A fitted model's guesses:

With ML-r²SCAN+rVV10, we obtain for Li2Os7V3Te12 in P-1 (temperature: 300) a κL (avg., isotopically pure, 300 K, r2SCAN-BTE) of 1.90 W/mK. Calculations on BaMgGe in P1 (at 300 K) with ML-DFT (r2SCAN) yield a lattice thermal conductivity without isotope scattering of 1.82 W/mK. With ML-DFT (r2SCAN), we obtain for LiCd2GaO4 in I-4 (at 300 K) a lattice thermal conductivity without isotope scattering of 7.4 W/mK. Calculations on Rb2Mn3S4 in Ibam (at 300 K) with ML-r²SCAN+rVV10 yield a lattice thermal conductivity without isotope scattering of 1.94 W/mK. With ML-DFT (r2SCAN), we obtain for BaBe2O3 in Pbcn a κL (avg., isotopically pure, 300 K, r2SCAN-BTE) of 5.9 W/mK. Calculations on ZnMnAl4Se8 in C2 (at 300 K) with ML-r²SCAN+rVV10 yield a lattice thermal conductivity without isotope scattering of 7.2 W/mK. With ML-DFT (r2SCAN), we obtain for ErBi2O4Br in P4/mmm (at 300 K) a lattice thermal conductivity without isotope scattering of 6.8 W/mK. With ML-DFT (r2SCAN), we obtain for Mg3N2 in Ia-3 a κL (avg., isotopically pure, 300 K, r2SCAN-BTE) of 15.7 W/mK. With ML-DFT (r2SCAN), we obtain for NbAl9TlCu3O22 in P1 a κL (avg., isotopically pure, 300 K, r2SCAN-BTE) of 10.2 W/mK. With ML-r²SCAN+rVV10, we obtain for Ba3GaSe4Br in Pnma (at 300 K) a lattice thermal conductivity without isotope scattering of 0.59 W/mK. With ML-r²SCAN+rVV10, we obtain for Ca2Mg3Al5As3P2O5 in R-3m (temperature: 300) a κL (avg., isotopically pure, 300 K, r2SCAN-BTE) of 10.3 W/mK. With ML-r²SCAN+rVV10, we obtain for SrSeS2 in C2/c (at 300 K) a lattice thermal conductivity without isotope scattering of 1.52 W/mK. With ML-DFT (r2SCAN), we obtain for LiGaSe2 in Pna21 a κL (avg., isotopically pure, 300 K, r2SCAN-BTE) of 8.1 W/mK. With ML-DFT (r2SCAN), we obtain for Tl7Fe5Sb2S14 in Cm (at 300 K) a lattice thermal conductivity without isotope scattering of 0.34 W/mK. Calculations on BaFeTeO6 in C2 with ML-r²SCAN+rVV10 yield a κL (avg., isotopically pure, 300 K, r2SCAN-BTE) of 4.7 W/mK. With ML-r²SCAN+rVV10, we obtain for Hf3Ni3As4 in I-43d (temperature: 300) a κL (avg., isotopically pure, 300 K, r2SCAN-BTE) of 3.6 W/mK. Calculations on Be4Si6As5P in Cmc2_1 (temperature: 300) with ML-r²SCAN+rVV10 yield a κL (avg., isotopically pure, 300 K, r2SCAN-BTE) of 77 W/mK. With ML-r²SCAN+rVV10, we obtain for AgCuIn2Te2Se2 in C2 a κL (avg., isotopically pure, 300 K, r2SCAN-BTE) of 1.93 W/mK. With ML-DFT (r2SCAN), we obtain for Ra6NdY(BO3)6 in R-3 (temperature: 300) a κL (avg., isotopically pure, 300 K, r2SCAN-BTE) of 1.02 W/mK. With ML-r²SCAN+rVV10, we obtain for tetraindium triselenide (In4Se3) in Pnnm a κL (avg., isotopically pure, 300 K, r2SCAN-BTE) of 0.77 W/mK. Calculations on Rb4Lu3Mg24ScS32 in P2_1/c (temperature: 300) with ML-DFT (r2SCAN) yield a κL (avg., isotopically pure, 300 K, r2SCAN-BTE) of 2.23 W/mK. Calculations on yttrium oxyhydroxide (YO(OH)) in I4_1md with ML-DFT (r2SCAN) yield a κL (avg., isotopically pure, 300 K, r2SCAN-BTE) of 8.6 W/mK. With ML-r²SCAN+rVV10, we obtain for La2YGaSe6 in P2_1/c (at 300 K) a lattice thermal conductivity without isotope scattering of 1.09 W/mK. Calculations on Li4Mg7CdIn4Se16 in P2_1/c with ML-r²SCAN+rVV10 yield a κL (avg., isotopically pure, 300 K, r2SCAN-BTE) of 2.07 W/mK.